# Values estimated by a neural network

[ML-r²SCAN] Be3Cd on amorphous ZrO2 (remark: a learned potential made the glass; this method failed a lab check): effective work function (EWF) = 3.6 eV